Learned estimates of DFT results for materials that may not exist

| compound | space group | theory | electron effective mass [electron masses] |
|---|---|---|---|
| ZnGd4As2NCl7 | R-3m, no. 166 | ML-r²SCAN | 2.13 |
| C4H12AgCsN2O8Se4 | C2/c | ML-r2SCAN+rVV10 | 2.46 |
| HgCs2SiTe4 | I-42m, no. 121 | ML-r²SCAN | 0.40 |
| Bi2CaBa3O9 | Immm, no. 71 | ML-r²SCAN | 0.41 |
| V3RhO9 | C2/c, no. 15 | ML-r²SCAN | 1.54 |
| Ta2Pa2Na2O11 | C2/c, no. 15 | ML-HSE06 with spin-orbit coupling where it matters | 13.0 |
| CuRb2F4 | Cmce, no. 64 | ML-r²SCAN | 8.1 |
| Ga2Al3Fr9F22 | Cc, no. 9 | ML-r²SCAN | 0.69 |
| Ti3GaO8 | P-1, no. 2 | ML-r2SCAN+U | 6.0 |
| C18H18N8Pd | P-1, no. 2 | ML-r2SCAN+rVV10 | 6.6 |
| Sn3Ra4O10 | I4/mmm, no. 139 | ML-r²SCAN | 0.261 |
| CrYSiO5 | C2/c, no. 15 | ML-r²SCAN | 2.57 |
| C2H8ClN5O | P-1, no. 2 | ML-r2SCAN+rVV10 | 4.9 |
| BiNiMgLi3O6 | P2_1/c, no. 14 | ML-r2SCAN+U | 0.61 |
| GaCaNd3S7 | Pbcm, no. 57 | ML-r²SCAN | 0.76 |
| MgOHBr | P-3m1, no. 164 | ML-r2SCAN+rVV10 | 0.35 |
| Ni12Sr16KC18N3 | Cc, no. 9 | ML-r²SCAN | 1.70 |
| KHS3 | Pmn2_1, no. 31 | ML-r2SCAN+rVV10 | 1.04 |
| K2Te2 | P6_3/mmc, no. 194 | ML-r2SCAN+rVV10 | 0.34 |
| AlMgF5 | P2_1/c, no. 14 | ML-r²SCAN | 0.56 |
| MgK2SrF6 | P2_1/c, no. 14 | ML-r²SCAN | 0.54 |
| Pb2FeC6N6 | P-3, no. 147 | ML-r2SCAN+rVV10 | 1.87 |
| BaZr(PO4)2 | P-3m1 | ML-r²SCAN | 0.99 |
| MnSb2O4 | P4_2/mbc, no. 135 | ML-r²SCAN | 0.98 |